Compound	Space group	Functional	Energy of the lowest-lying plasmon [eV]
orthorhombic Nd2Zr2Ni4AgSn3	Amm2	ML-r²SCAN	14.2
Ca4Zr5Zn3GePd	P-3m1	ML-r²SCAN	12.8
hexagonal SrZn2	P6_3/mmc	ML-r²SCAN	10.8
orthorhombic YZnAsGe4	Pmmm	ML-r²SCAN	16.0
orthorhombic Co4AlB4	Immm	ML-r²SCAN	22.2
tetragonal ReCoNi2	I-4m2	ML-r²SCAN	17.3
tetragonal Zr4MnCu3	P4/mmm	ML-r²SCAN	14.6
rhombohedral La5Ga6Si3Pt3	R-3m	ML-r²SCAN	13.8
orthorhombic Zr4AuN2	Cmcm	ML-r²SCAN	15.0
Ba2GeIn	P4/mmm	ML-r²SCAN	9.5
trigonal Ba9V4Ga8Ru3	P-3m1	ML-r²SCAN	10.1
Ag2Au2Zn	C2/m	ML-r²SCAN	10.4
Al6Sn8Mo3Ir2Pt3	Cmcm	ML-r²SCAN	17.7
tetragonal CaMg6Sn2	P4/mmm	ML-r²SCAN	11.8
Ba2ZnIn3Sn4	P-4m2	ML-r²SCAN	11.0
orthorhombic Ba6NiZn5	Aea2	ML-r²SCAN	7.9